Ca2SiSe4 (Pnma), Li on Ca's site
functional: ML-DD-RSH-CAM
remark: further charges may be stable
(0/−1) level relative to the valence band maximum: 1.0 eV

ordered CuIn₀.₅Al₀.₅Te₂ (I-4, tetragonal), cobalt on the tellurium site
functional: ML-r²SCAN+rVV10 with HSE06 band edges
remark: further charges may be stable
(0/−1) level relative to the valence band maximum: 0.6 eV

magnesium niobium oxide (MgNb₆O₁₆) (Cm, monoclinic), iron on the niobium site
functional: ML-r²SCAN with HSE06 band edges
remark: further charges may be stable
(0/−1) level relative to the valence band maximum: 1.5 eV

NaZnHSe (R-3m, rhombohedral), antisite hydrogen on the sodium sublattice
functional: ML-DD-RSH-CAM
remark: further charges may be stable
(0/−1) level relative to the valence band maximum: 2.6 eV

MgGa2Se2S2 (R-3m), O on S's site
functional: ML-HSE06
remark: further charges may be stable
(0/−1) level relative to the valence band maximum: 2.5 eV

barium indium oxide (BaIn₂O₄) (P2₁/m, monoclinic), lutetium on the barium site
functional: ML-r²SCAN with HSE06 band edges
remark: further charges may be stable
(0/−1) level relative to the valence band maximum: 3.7 eV

indium sesquioxide (In₂O₃) (Ia-3, cubic), chromium on the indium site
functional: ML-PBE0
remark: further charges may be stable
(0/−1) level relative to the valence band maximum: 3.3 eV

zinc telluride (ZnTe) (P6₃mc, hexagonal), ruthenium on the zinc site
functional: ML-r²SCAN+rVV10 with HSE06 band edges
remark: further charges may be stable
(0/−1) level relative to the valence band maximum: 1.3 eV